Approximate values: calculated results with some random noise added.

Approximate HSE06 (0/2−) CTL below the CBM for the B-H pair (B_{Be}–H_{i}) in wurtzite BeO (P6_3mc, No. 186): about 1.62 eV.
We consider the Ca-Hf pair (Ca_{Zr}–Hf_{Zr}) in monoclinic ZrO2 (remark: the host may rearrange around Ca_Zr–Hf_Zr(0)), for which the approximate r²SCAN (0/2−) CTL above the VBM is about 0.8 eV.
The approximate r²SCAN (VASP, unrelaxed, k points: 2) data give the change in electron barrier height (ΔΦ_B,n) for a substitutional phosphorus impurity at the amorphous-Ti0.50Si0.50-on-Si contact (sample 26, atomic plane 2, Si site 2, first shell of 1 Ti and 4 Si) as about -0.08 eV.
For Al on Hf's site next to N on O's site in monoclinic HfO2 (P21/c), the approximate HSE06 metastable (+/0) CTL below the CBM is about 3.81 eV.
We consider Sb in place of Ge or Si at the interface of Si0.5Ge0.5 on Ge(001) (0.78×10¹⁴ per cm²) (remark: the alloy is an ordered stand-in), for which the approximate r²SCAN solute segregation energy ΔE_seg referenced to a bulk-like site in Ge is -0.14 eV.
Next is O in place of As at the interface of AlAs on GaAs(001) (1.56×10¹⁴ per cm²) (remark: a nearly equal site gives another shift), where approximate r²SCAN puts the E(solute at interface) − E(solute in bulk AlAs) at 0.0 eV.
